These calculated values have been blurred a little, so none is exact.

Using approximate r2SCAN+rVV10 with HSE06 band edges, we find that the band offset VBM(KMgH3) − VBM(TiO2) for cubic perovskite KMgH3(100) on TiO2(112) (I4_1/amd) is 2.5 eV.
System: Sc on Ti's site next to a vacancy of Sr in tetragonal SrTiO3 (I4/mcm) (remark: sensitive to the host's soft mode; the perfect host can distort, which the reference lacks); functional: approximate r2SCAN; binding energy for Sc(Ti) (q = -1) + Vac(Sr) (q = -2) → (Sc(Ti)-Vac(Sr)) (q = -3) (isolated defects minus complex): about -0.2 eV.
For an In0.8125Ga0.1875As/AlSb heterostructure (substrate: GaSb(001)), the band offset VBM(In0.8125Ga0.1875As) − VBM(AlSb) at the approximate HSE06 with spin–orbit coupling level of theory is -0.1 eV.
Using approximate r2SCAN, we find that the E_rel (Si site, Si0.25Ge0.75 interior, main interface site = 0) for selenium replacing germanium or silicon at the interface between the Ge layer and the Si0.25Ge0.75(001) substrate (1.59×10¹⁴ per cm²) (remark: the alloy is an ordered stand-in) is 0.02 eV.
Modelling InAs0.9375P0.0625/In0.875Ga0.125As0.5P0.5 on GaSb(001) with approximate HSE06 with spin–orbit coupling, one finds that the band offset CBM(In0.875Ga0.125As0.5P0.5) − CBM(InAs0.9375P0.0625) is about 0.01 eV.
The approximate HSE06 result for the (-/2-) defect level above the top of the valence band of the Zn(Si)–Pt(Si) center in c-Si (remark: at or just beyond a band edge in HSE06) is about 1.56 eV.
For NiSi on top of Si(111) (remark: this method failed its lab check), the approximate r2SCAN with HSE06 band edges n-SBH is about 0.31 eV.
As for the W–vacancy pair moving on the Co sublattice in hcp Co (P6_3/mmc, no. 194), the three-dimensional migration energy with approximate r2SCAN comes out at about 0.52 eV.
The short answer is that the approximate HSE06 metastable (0/-) defect level below the bottom of the conduction band for the Sr(La)–Mg(Al) center in rhombohedral LaAlO3 is about 4.4 eV.
When Te substituting for Si at the interface between GaP and the Si(001) substrate (0.84×10¹⁴ per cm²) is treated with approximate r2SCAN, the solute segregation energy ΔE_seg referenced to a bulk-like site in Si is -0.11 eV.
Approximate r2SCAN puts the relative energy of the most stable configuration found at 4.2 Å separation (q = -2, closest pair set to zero) for the N(O)–N(O) center in cubic Sc2O3 at about 0.1 eV.
The approximate r2SCAN+rVV10 with HSE06 band edges n-SBH for monolayer α-In2Se3 (tetrahedral In down) on VSe2 (remark: this method failed a lab check: a barrier's change between two contacts, against spectra) is about 1.39 eV.
Approximate r2SCAN+rVV10 with HSE06 band edges predicts the p-SBH for Fm-3m Fe3Al(110) on Fd-3m MgAl2O4(110) (remark: this method failed a lab check: a barrier's change between two metals on one substrate) to be 4.33 eV.
The approximate r2SCAN+rVV10 with HSE06 band edges value of the band offset VBM(TmN) − VBM(AlGaN2) for NaCl-type TmN(100) on orthorhombic AlGaN2(100) [wurtzite (11-20)] (remark: 4f levels left out) is 1.81 eV.
The approximate HSE06 result for the binding energy for neutral pair from neutral constituents (isolated defects minus complex) of the C(N)–C(Ga) center in alpha-GaN is 3.90 eV.
When 1L-ZrSe2/1L-Mo0.75W0.25S2 (remark: this method failed a lab check: barrier for holes) is treated with approximate r2SCAN+rVV10 with HSE06 band edges, the band offset VBM(Mo0.75W0.25S2) − VBM(ZrSe2) is about -0.4 eV.
